# Surrogate-model predictions for real and hypothetical materials

ML-r2SCAN+rVV10 with HSE06 band edges run on SmRh(110) (Pm-3m) on top of ZnS(110) (F-43m) (remark: this method failed a lab check; 4f levels left out) finished: p-SBH = 2.33 eV